Mg$_{15}$Mn$_7$V$_9$Cu$_2$O$_{36}$ (#4) | ML-r2SCAN+U | effective hole mass: 15.0 m₀